| Crystal | Functional | Remark | Electron injection barrier [eV] |
|---|---|---|---|
| trigonal Ti₂O(0001)/cubic K₂Se(111) Schottky contact | ML-r2SCAN+rVV10 with HSE06 band edges | this method failed a lab check | -0.04 |
| fcc Cu(100)/rhombohedral LaCuO₂(011̄2) Schottky contact | ML-r2SCAN+rVV10 with HSE06 band edges | this method failed a lab check | 1.46 |
| P63/mmc Ti2AlN(0001) on P41212 TeO2(101), fit 2 | ML-r2SCAN+rVV10 with HSE06 band edges | this method failed a lab check | 1.58 |
| hexagonal ZrB₂(0001)/SiC(111)B (F4̄3m) Schottky contact, lattice match 2 | ML-r2SCAN+rVV10 with HSE06 band edges | this method failed a lab check | 0.11 |
| orthorhombic AuSn₄(010)/monoclinic HfSe₃(001) Schottky contact | ML-r2SCAN+rVV10 with HSE06 band edges | this method failed a lab check | 0.25 |
| rhombohedral Sb(0001)/orthorhombic YCuS₂(001) Schottky contact | ML-r2SCAN+rVV10 with HSE06 band edges | this method failed a lab check | 0.94 |
| orthorhombic CuTe(001)/tetragonal SnO₂(110) Schottky contact, lattice match 2 | ML-r2SCAN+rVV10 with HSE06 band edges | this method failed a lab check | -0.27 |
| face-centered cubic Al(100)/cubic GaP(110) Schottky contact | ML-r2SCAN+rVV10 with HSE06 band edges | this method failed a lab check | 1.14 |